Crystal  Symmetry  Functional  Result
Au5AgAl2  I41/amd  ML-r²SCAN  solar absorptance at zero transmittance 22.3 %
cubic YPo  Fm-3m  ML-r²SCAN+rVV10  interband ε_2 at 2 eV 2.83